Sc5Ti5Si12P8 (space group F222); ML-DFT-PBEsol; ρ(300 K) 29.4 μΩ·cm
Sr2RuIrN2 (space group Pmmm); ML-DFT-HSE06; predicted VBM–CBM gap 0.00 eV
Mn3Co2 (space group R-3m); ML-DFT-r2SCAN; plasma energy ħω_p 2.88 eV
monoclinic GdSrBS4 (space group #11); ML-DFT-HSE06; electronic dielectric constant 5.41
Na2O2 (space group P63/mmc), at 300 K; ML-r2SCAN+rVV10; isotope-pure lattice thermal conductivity (LTC) 5.4 W/(m K)
orthorhombic InAu10Ba (space group #47); ML-DFT-r2SCAN; predicted VBM–CBM gap 0.00 eV
face-centered tetragonal In, dilute Sc impurity; ML-DFT-r2SCAN; ΔH_sol (elemental solute reference) -0.90 eV
RbLa(SO4)2 (space group P2/c); ML-r2SCAN+rVV10; bulk modulus B 44.8 GPa
hexagonal AlInBe4O7 (space group #194); ML-DFT-r2SCAN; average linear thermal expansivity at room temperature 4.5 ppm/K
CuAlSi2As4 (space group P1), (110) surface; ML-DFT-r2SCAN; surface energy per unit area 0.79 J/m2
tetragonal Au6Ca2P5 (107) (space group #139); ML-DFT-PBEsol; electron work function 4.51 eV
rhombohedral PaRbBr6 (space group #166); ML-DFT-HSE06; electronic dielectric constant 3.24
tetragonal ReSmNa2N4 (space group #84); ML-DFT-r2SCAN; r2SCAN high-frequency relative permittivity 4.87
cubic SnCoPa (space group #216); ML-DFT-r2SCAN; bulk modulus B 125 GPa
hexagonal Au2Pt4LaCa3Ba2 (space group #187); ML-DFT-r2SCAN; bulk modulus B 58 GPa
a-S78As14Ge8; ML-DFT-r2SCAN (remark: a learned potential made the glass); total dielectric constant (electronic + ionic) 6.01
triclinic CoCu6La7O21 (space group #2), neutral missing Cu atom, under copper-rich conditions; ML-DFT-r2SCAN; E_f 3.26 eV
I-42d MgGeP2(001) on P-3m1 Sb2Te(0001), fit 2; ML-r2SCAN+rVV10 (remark: this method failed a lab check); interface separation energy 0.65 J/m2
rhombohedral Sr3Rb2Si4Te4O24 (space group #148); ML-r2SCAN+rVV10; bulk modulus B 91 GPa
Sc3Si5 in contact with CdTe(001); ML-DFT-r2SCAN; γ_int 0.14 J/m2
Cr(110) on a ZnO(10−10) substrate; ML-r2SCAN+rVV10 with HSE06 band edges; electron Schottky barrier -0.25 eV
Pb(001) on a W-terminated W2B(001) substrate; ML-r2SCAN+rVV10 (remark: this method failed a lab check); work of interfacial separation per unit area 2.43 J/m2
triclinic SiHF3 (001) (space group #2); ML-r2SCAN+rVV10; surface energy per unit area 0.09 J/m2
rhombohedral SnPd3O8 (10-17) (space group #166); ML-DFT-r2SCAN; ionization energy 6.43 eV